Learned estimates of DFT results for possibly hypothetical materials (not calculations)

When amorphous lanthanum hafnium silicon oxynitride (La₀.₆₈Hf₀.₁₆Si₀.₁₆O₀.₆₆₄N₀.₆₆₄) is calculated with ML-r2SCAN+rVV10 (remark: a learned potential made the glass), the density is 6.44 g/cm³.
We ran ML-r2SCAN+rVV10 on a-S₀.₄₈Se₀.₃₄Ge₀.₁₈ (remark: a learned potential made the glass) and found that its density is 3.15 g/cm³.
We ran ML-r2SCAN+rVV10 on amorphous hafnium aluminum oxynitride (Hf₀.₇₅Al₀.₂₅O₁.₁₆₃N₀.₄₇₅) (remark: a learned potential made the glass) and found that its density is 8.61 g/cm³.
We ran ML-r²SCAN on Mg₀.₆₆Ti₀.₃₄ amorphous alloy (remark: a learned potential made the glass) and found that its density is 2.61 g/cm³.